Values estimated by a neural network for possibly hypothetical materials:

crystal, space group, case, theory, remark, result
film of RuAl(110) on Nb2C(01−11), -, -, ML-r2SCAN+rVV10, this method failed a lab check, work of separation 4.1 J/m2
junction between In0.5Ga0.5As and MgS0.25Se0.75 on a (001) GaAs substrate, -, -, ML-HSE06+SOC, this method failed a lab check, CBO (MgS0.25Se0.75 − In0.5Ga0.5As) 0.8 eV
amorphous Si50Ba24B15Y11 oxide, -, -, ML-r2SCAN+rVV10, a learned potential made the glass, mass density 3.6 g/cm3
SiOS, P21/c, -, ML-DD-RSH-CAM with spin-orbit coupling, -, estimated band gap 7.0 eV
"amorphous Al2O3 with an AuZr metal gate, with 4.5 O/nm² at the interface", -, -, ML-r2SCAN meta-GGA, a learned potential made the glass, unrelaxed work of adhesion 3.2 J/m2
monolayer PdSe2 on Cu3Au(111), -, -, ML-r2SCAN+rVV10 with HSE06 band edges, this method failed a lab check, electron Schottky barrier 0.9 eV
CaGeSe2, Pm, -, ML-r2SCAN+rVV10, -, "isotope-pure κph at T = 300 K, averaged over directions (BTE, r2SCAN) 4 W m⁻¹ K⁻¹"
rhombohedral Ga2O3(01-12) covered by ZrTe(10-11), -, -, ML-r2SCAN+rVV10, this method failed a lab check, work of separation 2.4 J/m2
Pb3TlSc3Rb2Cl18, P2_1, -, ML-r2SCAN+rVV10, -, mh* 4 m_0
film of Zr(0001) on NbB(111), -, -, ML-r2SCAN+rVV10, this method failed a lab check, work of separation 4.3 J/m2
film of CoAl(110) on SrO(110), -, -, ML-r2SCAN+rVV10 with HSE06 band edges, -, electron Schottky barrier 1.5 eV
AlN(10-10)/rhombohedral InSe(0001) heterojunction, -, -, ML-r2SCAN+rVV10 with HSE06 band edges, -, VBO (AlN − InSe) -0.9 eV
PbSe, Fm-3m, "migration of the Se vacancy, ion charge: -2, path: the easiest", ML-r2SCAN+rVV10 on a learned potential's paths, -, migration barrier Em 1.6 eV
Ni7Fe22O40, P-1, -, ML-r2SCAN+U, -, static relative permittivity 16
amorphous B72Bi15Y13 oxide, -, -, ML-r2SCAN+rVV10, a learned potential made the glass, formation energy per atom -2.5 eV per atom
TiMn2Se3, Pm, -, ML-r2SCAN+rVV10, -, bulk modulus B 40 GPa